Machine-learning estimates for possibly hypothetical materials (not calculations)

copper(110)/1L indium monoselenide; ML-r2SCAN+rVV10; unrelaxed separation energy per unit area: 0.86 J/m2
amorphous Zr51La29Hf20 oxide; ML-r2SCAN+rVV10 (remark: a learned potential made the glass); ΔE_f: -3.73 eV per atom
trigonal La₃In₃Cu₂Pt₃Au(011̄2) slab [P3̄m1, no. 164]; ML-r2SCAN; E_vac − E_F: 3.49 eV
amorphous Ge25Sb8Te67; ML-r2SCAN+rVV10 (remark: a learned potential made the glass); material density: 5.53 g/cm³
film of monoclinic zinc metasilicate (110) on tetragonal tungsten trioxide (001); ML-r2SCAN+rVV10 with HSE06 band edges; valence band offset of ZnSiO₃ with respect to WO₃: -0.22 eV
tantalum-tungsten-cobalt-nitrogen glass (40 at.% Ta, 28 at.% W, 14 at.% Co and 18 at.% N); ML-r2SCAN (remark: a learned potential made the glass; the modulus is about 15% above a fully relaxed glass's); modulus of elasticity: 207 GPa
germanium-antimony-tellurium-sulfur glass (14 at.% Ge, 23 at.% Sb, 17 at.% Te and 46 at.% S); ML-r2SCAN (remark: a learned potential made the glass); static dielectric constant: 16.7
Ag2TlBO3 [Pmmn]; ML-r2SCAN; effective hole mass: 1.33 mₑ
film of tetragonal tantalum phosphide (001) on cubic lithium antimonide (111); ML-r2SCAN+rVV10 with HSE06 band edges (remark: this method failed a lab check); Schottky barrier height for electrons: 0.19 eV
a-HfO₂ covered by crystalline Cr₃W; ML-r2SCAN (remark: a learned potential made the glass); unrelaxed interfacial separation energy per unit area: 3.09 J/m2
Be2TeSiAs4 [I-4], Ga on Si's site, in the growth that favours it most; ML-r2SCAN with HSE06 band edges (remark: further charges may be stable); formation energy for E_F in the middle of the band gap: -0.20 eV
Cu with F in solid solution (450 K); ML-r2SCAN; grain-boundary segregation free energy ΔG_seg: -0.99 eV
aluminum nitride (0001̄) with a gadolinium diboride overlayer; ML-r2SCAN; areal energy density of the interface: 1.61 J/m2
Ta₁₉Y₉.₂Zr₃.₅O₆₈.₃ glass; ML-r2SCAN (remark: a learned potential made the glass); static dielectric constant: 19.6
film of rhombohedral magnesium cyanamide (011̄2) on hexagonal aluminum nitride (101̄0); ML-r2SCAN+rVV10 with HSE06 band edges; valence band offset of MgCN₂ with respect to AlN: -0.26 eV
orthorhombic BeGeN₂ [Pna2₁, no. 33], carbon-on-nitrogen substitution; ML-r2SCAN with HSE06 band edges (remark: further charges may be stable); E(+1/0) - E_VBM: 0.31 eV
zinc selenide/In₀.₅₆₂₅Ga₀.₄₃₇₅P (substrate: Ge(110)); ML-HSE06 + spin-orbit coupling (remark: this method failed a lab check); valence band offset of ZnSe with respect to In₀.₅₆₂₅Ga₀.₄₃₇₅P: -0.49 eV
trigonal SrTa₃C₄ (strontium tantalum carbide) [P3̄m1, no. 164], (0001)-oriented surface; ML-PBEsol; E_vac − E_F: 3.04 eV
Al₃₃.₃Si₉.₄O₃₄.₄N₂₂.₉ glass; ML-r2SCAN+rVV10 (remark: a learned potential made the glass); modulus of elasticity: 186 GPa
orthorhombic SiZn₂O₄(100) slab [Pnma, no. 62], from the bulk band edges; ML-HSE06; valence band maximum below the vacuum level: 7.89 eV
Ga7Te5P3S3 [Imm2]; ML-r2SCAN; high-frequency dielectric constant: 9.1
tetragonal BaSr₃Ti₄O₁₂ (barium strontium titanium oxide) [P4/mmm, no. 123]; ML-r2SCANh (remark: without LO-TO splitting); highest phonon wavenumber at q = 0 (without LO–TO splitting): 800 cm-1
tetragonal RbCuO (rubidium copper oxide) [I4/mmm, no. 139], (112)-oriented surface, from the bulk band edges; ML-HSE06; valence band maximum below the vacuum level: 3.87 eV
germanium-silicon-tellurium-selenium glass (29 at.% Ge, 14 at.% Si, 18 at.% Te and 39 at.% Se); an ML model of a learned potential; mass density ρ_m: 4.28 g/cm³
Zr9Sc4Tl3W2N23 [Cc]; ML-r2SCAN; bulk modulus B: 168 GPa
VCl₃ homobilayer; ML-r2SCAN+rVV10 (remark: this method failed a lab check); work of separation: 0.199 J/m2
monoclinic Na₂LiCuF₆ (sodium lithium copper fluoride) [P2₁/c, no. 14], (100)-oriented surface; ML-r2SCAN; valence band maximum below the vacuum level: 8.12 eV
KTaO3/NaTa0.5Sb0.5O3 on SrHfO3(001); an ML model of a dielectric-dependent hybrid + spin-orbit coupling (remark: this method failed a lab check); valence band offset of KTaO₃ with respect to NaTa₀.₅Sb₀.₅O₃: 0.35 eV
YZrC2 [Pnma], (001) surface; ML-PBEsol; surface energy: 1.78 J/m2
silver(110)/1L bismuth telluride; ML-r2SCAN+rVV10 with HSE06 band edges (remark: this method failed a lab check); Schottky barrier height for electrons: -0.84 eV
LaBiZnFeO6 [Pc], at 300 K; ML-r2SCAN+U; lattice thermal conductivity without isotope scattering: 1.77 W/m·K
amorphous SiO₂/HfO₂ stack with an oxide layer whose cations are 75% lanthanum and 25% europium; ML-r2SCAN (remark: a learned potential made the glass; this method failed a lab check; the HfO2 is largely crystalline); shift in threshold voltage: -0.597 V